Approximate values: calculated results with some random noise added.

Approximate HSE06 hybrid DFT puts the energy of an interstitial in bulk Si relative to the main interface site for interstitial O at the Si/Si₀.₇₅Ge₀.₂₅(001) interface (1.66×10¹⁴ per cm²) (remark: the alloy is an ordered stand-in; a nearly equal site gives another shift) at 0.02 eV.
When an interfacial Te_Ge or Te_Si defect in the Si₀.₅Ge₀.₅/Si(110) heterostructure (1.19×10¹⁴ per cm²) (remark: the alloy is an ordered stand-in) is treated with approximate HSE06 hybrid DFT, the energy at the Ge site in bulk Si₀.₅Ge₀.₅ relative to the main interface site is 0.04 eV.
Property: energy at the Si site in bulk Si₀.₇₅Ge₀.₂₅ relative to the main interface site; system: Tl in place of Ge or Si at the interface of Si0.75Ge0.25 on Si(110) (1.19×10¹⁴ per cm²) (remark: the alloy is an ordered stand-in); approximate r2SCAN meta-GGA value: about 0.02 eV.
Using approximate r2SCAN meta-GGA, we find that the substitutional impurity energy in the second atomic plane of germanium, referenced to the principal interface site for the Ge/Si₀.₂₅Ge₀.₇₅(001) heterojunction with an interfacial Ge or Si atom replaced by In (1.59×10¹⁴ per cm²) (remark: the alloy is an ordered stand-in) is 0.03 eV.
The approximate HSE06 hybrid DFT functional places the relative energy when substituting for Ge in the first Ge atomic layer (main interface site = 0) for Mg in place of Ge or Si at the interface of Ge on Si0.25Ge0.75(001) (1.59×10¹⁴ per cm²) (remark: the alloy is an ordered stand-in) at about -0.05 eV.
